Machine-learning estimates, not calculations

Crystal	Theory	Remark	Ideal work of separation [J m-2]
Cu3Ge(100)/GeS(100)	ML-estimated r²SCAN+rVV10	this method failed a lab check: work of separation	0.83
Pm-3m ScPd3(100) on P-3m1 Nd2O2Se(01-11)	ML-estimated r²SCAN+rVV10	this method failed a lab check: work of separation	1.53